At the ML-r²SCAN with HSE06 band edges level, O_{i} in Ba5La6Nb7O30 (Ama2) (remark: further charges may be stable) shows a transition level ε(+/0) measured down from the CBM of 1.47 eV.

At the ML-HSE06 level, N_{O} in MgSn2O5 (Cmcm) (remark: further charges may be stable) shows a transition level ε(+/0) measured down from the CBM of 2.94 eV.

At the ML-DD-RSH-CAM level, V_{S} in Li48CaCuSO22 (P-1) (remark: further charges may be stable) shows a transition level ε(+/0) measured down from the CBM of 2.04 eV.

At the ML-HSE06 level, V_{Sr} in Sr2SbF (C2/m) (remark: further charges may be stable) shows a transition level ε(+/0) measured down from the CBM of 1.49 eV.

At the ML-HSE06 level, P on Cd's site in CdSiP2 (P-4m2) (remark: further charges may be stable) shows a transition level ε(+/0) measured down from the CBM of 0.61 eV.

At the ML-r²SCAN with HSE06 band edges level, H_{i} in CaGa2Se4 (calcium selenogallate) (Pnma) (remark: further charges may be stable) shows a transition level ε(+/0) measured down from the CBM of 1.06 eV.

At the ML-DD-RSH-CAM level, N_{As} in As2Se3 (arsenic selenide) (C2/m) (remark: further charges may be stable) shows a transition level ε(+/0) measured down from the CBM of 0.88 eV.

According to ML-HSE06, interstitial H in TiBe5N4 (Pmmm) (remark: further charges may be stable) has a transition level ε(+/0) measured down from the CBM of 0.67 eV.

At the ML-HSE06 level, Sr on Ag's site in AgAlTeSe (I212121) (remark: further charges may be stable) shows a transition level ε(+/0) measured down from the CBM of 0.03 eV.

At the ML-r²SCAN with HSE06 band edges level, N_{As} in ordered In0.1Ga0.4Al0.5Sb0.8As0.2 (P2) (remark: further charges may be stable) shows a transition level ε(+/0) measured down from the CBM of 1.40 eV.

At the ML-DD-RSH-CAM level, F_{O} in W2OS3 (Pm) (remark: further charges may be stable) shows a transition level ε(+/0) measured down from the CBM of 0.58 eV.

At the ML-r²SCAN with HSE06 band edges level, O_{i} in AlOF (aluminum oxyfluoride) (R-3m) (remark: further charges may be stable) shows a transition level ε(+/0) measured down from the CBM of 6.44 eV.